Machine-learning estimates, not calculations

ML-predicted r2SCAN+rVV10 predicts that P212121 BeO2H2(001) on Pnnm PtO2(110) has a separation work of 1.35 J m⁻².
ML-predicted r2SCAN+rVV10 predicts that Cu2CdSiS4(010) [Pmn21] on RbCaF3(100) [Pm-3m] has a separation work of 0.37 J m⁻².
ML-predicted r2SCAN+rVV10 predicts that ScSi(010) [Cmcm] on Si(100) [Fd-3m] (remark: this method failed a lab check: work of separation) has a separation work of 2.92 J m⁻².
ML-predicted r2SCAN+rVV10 gives I41/a HfGeO4(001) on R-3m Ge4As2Te7(0001) a separation work of 0.43 J m⁻².
ML-predicted r2SCAN+rVV10 predicts that Pd3S(111) [Cmcm] on Ti2GaN(0001) [P63/mmc] has a separation work of 4.71 J m⁻².
ML-predicted r2SCAN+rVV10 predicts that ThSe(100) [Fm-3m] on CuAlS2(110) [I-42d] (remark: this method failed a lab check: work of separation) has a separation work of 0.78 J m⁻².
ML-predicted r2SCAN+rVV10 predicts that P4/mmm Ba2Nb5O9(001) on Fm-3m MgO(100) (remark: this method failed a lab check: work of separation) has a separation work of 1.92 J m⁻².
ML-predicted r2SCAN+rVV10 gives RuO2(100) [P42/mnm] on NaInS2(10-14) [R-3m] (remark: this method failed a lab check: work of separation) a separation work of 0.48 J m⁻².
ML-predicted r2SCAN+rVV10 gives ZrTe2(0001) [P-3m1] on Y2BiO2(101) [I4/mmm] a separation work of 0.85 J m⁻².
ML-predicted r2SCAN+rVV10 predicts that Na(110) [Im-3m] on RuIn3(001) [P42/mnm] (remark: this method failed a lab check: work of separation) has a separation work of 1.21 J m⁻².
ML-predicted r2SCAN+rVV10 gives V(110) [Im-3m] on BeO(10-10) [P63mc] (remark: this method failed a lab check: work of separation) a separation work of 1.6 J m⁻².
ML-predicted r2SCAN+rVV10 predicts that V3B2(110) [P4/mbm] on SrN6(011) [Fddd] (remark: this method failed a lab check: work of separation) has a separation work of 3.89 J m⁻².